# A fitted model's guesses for possibly hypothetical materials

ML-DFT (r2SCAN) gives CaRh6Sb3Si (P-6m2) a C11 of 270 GPa.